ML-r²SCAN predicts that Ba1 Ge1 In2 Pt1 in I4mm has a stiffness coefficient c33 of 104 GPa. ML-r²SCAN predicts that Cu1 Pd2 Zn5 in I4/mmm has a stiffness coefficient c33 of 149 GPa. ML-r²SCAN predicts that Fe6 Sr9 Zn1 in Immm has a stiffness coefficient c33 of 44 GPa. ML-r²SCAN predicts that Al3 Ba1 Cd2 Sc6 in P6/mmm has a stiffness coefficient c33 of 114 GPa. ML-r²SCAN predicts that Mg1 Ni2 Pt9 in P4/mmm has a stiffness coefficient c33 of 317 GPa. ML-r²SCAN predicts that As2Ru2Ga2Pd in C2/m has a stiffness coefficient c33 of 221 GPa. ML-r²SCAN predicts that BaSn2GeRu in I4mm has a stiffness coefficient c33 of 112 GPa. ML-r²SCAN+U gives Al1 Cr1 F6 Rh1 in P-31c a stiffness coefficient c33 of 96 GPa. ML-r²SCAN+U predicts that Mg4 Mn2 O10 Pd1 in Cmce has a stiffness coefficient c33 of 299 GPa. ML-r²SCAN gives Ba2 Mg1 Sn3 Ta4 in P-4m2 a stiffness coefficient c33 of 103 GPa. ML-r²SCAN gives Ti3VNi2 in P-3m1 a stiffness coefficient c33 of 243 GPa. ML-r²SCAN gives Au2 Hf1 Ni3 in P6_422 a stiffness coefficient c33 of 281 GPa. ML-r²SCAN+rVV10 gives iron dioxide in P6_3/mmc a stiffness coefficient c33 of 86 GPa. ML-r²SCAN+rVV10 gives Br1 H7 I1 N1 S2 W4 in Cc a stiffness coefficient c33 of 50 GPa. ML-r²SCAN gives Hf1 Ir9 Y2 in P4/mmm a stiffness coefficient c33 of 365 GPa. ML-r²SCAN predicts that Al2 Co1 In3 Pt18 Zn6 in R-3m has a stiffness coefficient c33 of 292 GPa. ML-r²SCAN gives CA2 in P42_12 a stiffness coefficient c33 of 204 GPa. ML-r²SCAN gives Al9 C8 Cu1 Ga3 N3 in P-1 a stiffness coefficient c33 of 330 GPa. ML-r²SCAN+rVV10 predicts that Cu1 Ga4 Sn1 Te8 in P-42m has a stiffness coefficient c33 of 45 GPa. ML-r²SCAN predicts that Y2Zn16In in R3m has a stiffness coefficient c33 of 183 GPa. ML-r²SCAN predicts that Be1 Cd1 S2 in R3m has a stiffness coefficient c33 of 141 GPa. ML-r²SCAN predicts that Au3 C5 Ga2 La1 Mn3 Mo1 in Cm has a stiffness coefficient c33 of 210 GPa. ML-r²SCAN gives Co1 In1 Ti4 in P4/mmm a stiffness coefficient c33 of 158 GPa. ML-r²SCAN predicts that Ba3Mg5In5Cu3Rh in P4/nmm has a stiffness coefficient c33 of 58 GPa. ML-r²SCAN gives SrAuGa2Ge in Imm2 a stiffness coefficient c33 of 110 GPa. ML-r²SCAN+rVV10 predicts that Ba2 Se4 Ti1 in P2_1/m has a stiffness coefficient c33 of 58 GPa. ML-r²SCAN predicts that Ca2Mg2Si3N in Pnma has a stiffness coefficient c33 of 135 GPa. ML-r²SCAN predicts that CrTaSi2 in P4/mmm has a stiffness coefficient c33 of 340 GPa. ML-r²SCAN predicts that B4 Br2 Mo4 Rh1 in P4_2/nmc has a stiffness coefficient c33 of 119 GPa. ML-r²SCAN gives Au1 Fe1 N2 in I-42d a stiffness coefficient c33 of 196 GPa. ML-r²SCAN+rVV10 gives As3 Sc2 Y1 in Pm a stiffness coefficient c33 of 156 GPa. ML-r²SCAN gives Nb3Co3Rh2Au3 in Pmm2 a stiffness coefficient c33 of 294 GPa.